crystal & method & result \\
\hline
Na$_{2}$Te(110)/tetragonal ZrO$_{2}$(100) interface, coincidence cell 2 & ML-r2SCAN+rVV10 with HSE06 band edges & valence band offset (Na$_{2}$Te relative to ZrO$_{2}$) 2.48 eV \\
P-4m2 InGaAs2(100) [zincblende (110)] on P21/m TiS3(001) & ML-r2SCAN+rVV10 with HSE06 band edges & valence band offset (InGaAs$_{2}$ relative to TiS$_{3}$) 0.73 eV \\
LaTaO$_{4}$(100)/InSe(0001) [P6$_{3}$/mmc] interface & ML-r2SCAN+rVV10 with HSE06 band edges & valence band offset (LaTaO$_{4}$ relative to InSe) -1.18 eV \\
Cu$_{2}$ZnGeTe$_{4}$(001)/Sr$_{2}$Nb$_{2}$O$_{7}$(010) interface, coincidence cell 2 & ML-r2SCAN+rVV10 with HSE06 band edges & valence band offset (Cu$_{2}$ZnGeTe$_{4}$ relative to Sr$_{2}$Nb$_{2}$O$_{7}$) 3.12 eV \\
P213 ZrOS(110) on R-3c CaCO3(0001) & ML-r2SCAN+rVV10 with HSE06 band edges & valence band offset (ZrOS relative to CaCO$_{3}$) 1.41 eV \\
Fm-3m BaO(100) on Pbca HfO2(001), fit 3 & ML-r2SCAN+rVV10 with HSE06 band edges & valence band offset (BaO relative to HfO$_{2}$) 2.17 eV \\
P4/nmm LaOBr(001) on Cmcm CaSO4(100) & ML-r2SCAN+rVV10 with HSE06 band edges & valence band offset (LaOBr relative to CaSO$_{4}$) 1.08 eV \\
I-42d AgAlS2(101) on Pm-3m RbCl(110), fit 3 & ML-r2SCAN+rVV10 with HSE06 band edges & valence band offset (AgAlS$_{2}$ relative to RbCl) 1.92 eV \\
F-43m GaAs(100) on P3m1 CuScS2(11-20) & ML-r2SCAN+rVV10 with HSE06 band edges & valence band offset (GaAs relative to CuScS$_{2}$) 0.72 eV \\
Lu$_{2}$WO$_{6}$(100)/Nb$_{2}$O$_{5}$(100) interface & ML-r2SCAN+rVV10 with HSE06 band edges & valence band offset (Lu$_{2}$WO$_{6}$ relative to Nb$_{2}$O$_{5}$) -0.07 eV \\
WSe$_{2}$(0001)/LuPO$_{4}$(100) interface & ML-r2SCAN+rVV10 with HSE06 band edges & valence band offset (WSe$_{2}$ relative to LuPO$_{4}$) 3.74 eV \\
Te(10$\bar{1}$0)/CuBS$_{2}$(110) interface & ML-r2SCAN+rVV10 with HSE06 band edges & valence band offset (Te relative to CuBS$_{2}$) 1.25 eV \\